Learned estimates of DFT results for possibly hypothetical materials (not calculations):

[ML-r2SCAN+rVV10 on a learned potential's paths] MgBa2Sb2 (space group Ibam, #72), diffusion of interstitial Mg, ion charge: 2, path: the easiest: migration energy ΔEm = 0.69 eV